# Estimates from a network trained on simulations for possibly hypothetical materials (not simulated directly)

[ML-DFT-r2SCAN] orthorhombic Zr2AuTe [Cmcm]: cohesive energy per atom = 5.07 eV atom⁻¹
[ML-r2SCAN+rVV10] monoclinic Ca3Bi6Te4Se8 [C2/m], temperature: 300 K: LTC along the c-axis = 0.73 W/(m K)
[ML-DFT-r2SCAN] rhombohedral CuMn6Ge4 [R-3m]: reflectance (λ = 633 nm) = 54.6 %
[ML-DFT-r2SCAN] tetragonal LaPt6As [P4/mmm]: ρ·λ = 20.3 ×10⁻¹⁶ Ω m²
[ML-DFT-r2SCAN] monoclinic GeCoTe [P2_1/c]: F_vib including zero-point energy at 600 K = -138 meV per atom
[ML-DFT-r2SCAN] orthorhombic LiAgAu14 [Amm2]: density of states at the Fermi level = 0.270 per eV per atom
[ML-r2SCAN + SOC] cubic LiTaCoIn [F-43m]: conduction-band spin splitting = 0.8 meV
[ML-DFT-r2SCAN] rhombohedral Ag4ZnAl2 [R-3m]: hydrostatic bulk modulus = 97 GPa
[ML-r2SCAN and r2SCAN+rVV10] Cs2NaU2AlSe8 [Fmm2]: highest longitudinal-optic (LO) polar mode frequency = 394 1/cm
[ML-DFT-r2SCAN] trigonal Cr3CoNiGeC [P-3c1]: d ln M/d ln V = 1.89
[ML-DFT-r2SCAN] Sr8Pa3OsF44 [P1]: energy by which FM order is favored over the best competing order = 1 meV per magnetic atom
[ML-r2SCAN+U shifted to the HSE06 gap] monoclinic Yb2Co3O8 [C2]: predicted absorption edge offset above E_g = 0.028 eV